Estimated by a model fitted to DFT

InGaZnO4 (indium gallium zinc oxide) [P2/m, #10], O-Ba pair (O_i–Ba_In), an ordered alloy by ML-predicted hybrid DFT (HSE06) (remark: shallow levels aren't counted) => ε(+2/+1) − Ev 0.28 eV
Si2N2O (disilicon dinitride oxide) [Cmc21, #36], Fe-Cr pair (Fe_i–Cr_i) by ML-estimated hybrid DFT (HSE06) (remark: shallow levels aren't counted) => ε(-1/-2) − Ev 6.24 eV
zinc blende gallium monoarsenide [F-43m, #216], Y-Nb pair (YGa–NbGa) by ML-hybrid DFT (HSE06) (remark: shallow levels aren't counted) => ε(+1/0) − Ev 0.72 eV
monoclinic zirconium oxide [P21/c, #14], W-N pair (WZr–NO) by surrogate hybrid DFT (HSE06) (remark: shallow levels aren't counted) => ε(+6/+4) − Ev 1.09 eV
C [Fd-3m], Ca on C's site next to O on C's site by estimated hybrid DFT (HSE06) (remark: shallow levels aren't counted) => ε(0/-1) − Ev 2.31 eV
cuprite (cuprous oxide), Cu-site Cd adjacent to Cu-site B by estimated hybrid DFT (HSE06) (remark: shallow levels aren't counted) => ε(0/-1) − Ev 2.01 eV
4H-carborundum [P63mc, #186], complex formed by Si-site vanadium and C-site Br by ML-hybrid DFT (HSE06) (remark: shallow levels aren't counted) => ε(+2/+1) − Ev 2.23 eV
monoclinic hafnium dioxide, O-Ba pair (O_i–Ba_Hf) by surrogate hybrid DFT (HSE06) (remark: shallow levels aren't counted) => ε(0/-2) − Ev 1.88 eV
zinc blende Si0.5Ge0.5 [F-43m, #216], H-Mg pair (H_i–Mg_Ge), an ordered alloy by ML-estimated hybrid DFT (HSE06) (remark: shallow levels aren't counted) => ε(+1/-1) − Ev 0.07 eV
β-trisilicon tetranitride [P63/m, #176], O-Ga pair (O_i–Ga_N) by estimated hybrid DFT (HSE06) (remark: shallow levels aren't counted) => ε(0/-1) − Ev 3.12 eV
alpha-aluminium oxide, O-Li pair (O_i–Li_Al) by ML-hybrid DFT (HSE06) (remark: shallow levels aren't counted) => ε(+1/0) − Ev 0.92 eV
wurtzite gallium mononitride, Na-Mn pair (Na_i–Mn_i) by surrogate hybrid DFT (HSE06) (remark: shallow levels aren't counted) => ε(+2/+1) − Ev 1.9 eV
cubic gallium(III) antimonide, Sc-P pair (ScGa–PGa) by ML-hybrid DFT (HSE06) (remark: shallow levels aren't counted) => ε(+2/0) − Ev 0.39 eV
zinc blende cadmium(II) telluride, In-I pair (InCd–ITe) by ML-predicted hybrid DFT (HSE06) (remark: shallow levels aren't counted) => ε(+2/0) − Ev 1.37 eV
zircon-type ZrSiO4, vacancy-La pair (VZr–LaZr) by surrogate hybrid DFT (HSE06) (remark: shallow levels aren't counted) => ε(0/-1) − Ev 1.33 eV
c-boron nitride, complex formed by an interstitial vanadium atom and N-site C by ML-predicted hybrid DFT (HSE06) (remark: shallow levels aren't counted) => ε(+1/0) − Ev 3.99 eV